None of the values below was calculated or measured; each is a machine-learned estimate of what the named method would yield. Some random noise has been added.

Turning to Pd on the Si sublattice and substitutional Cu on the Si site side by side in SiGe, ordered as zinc blende (the real alloy is random), the estimated HSE06 neutral binding energy (referenced to the two isolated neutral defects, positive if pairing is favoured) amounts to 0.60 eV.
Estimated HSE06 | a single Ta interstitial added to a cluster of three Al substituted next to a vacancy in silicon (remark: all defects neutral) | interstitial trapping energy | 2.5 eV
Checked the estimated r2SCAN minimum segregation energy (interface minus semiconductor interior, at the most favourable site) for Zn occupying one Si site at an interface site in the Pt2Ge (Fe2P type)/Si(001) stack (remark: an idealized interface) and got -1.7 eV.
Here the pair stabilization energy (energy saved by combining two neutral defects into a neutral complex) for a pair of adjacent defects in GaN comprising S on the N sublattice and Sb on the N sublattice is given by estimated HSE06 as 0.2 eV.
The estimated r2SCAN value of the interface segregation energy (lowest-energy interface site minus semiconductor bulk site) for the S interstitial at the Si(110) face beneath a layer of PdSi (remark: an idealized interface) is about -2.81 eV.
The entry for the Pd interstitial at the interface that Si(001) forms with Sc5Sn3 (remark: an idealized interface) records the estimated r2SCAN interfacial dopant segregation energy as -1.4 eV.
The impurity-modified work of separation that estimated r2SCAN+rVV10 assigns to an interface holding a sheet density of 2.6e14 Al atoms per cm² between TiN(001) and α-MoB-type WB(112) (remark: this method has passed no lab check, and failed one on pairs that react) is 1.54 J/m².
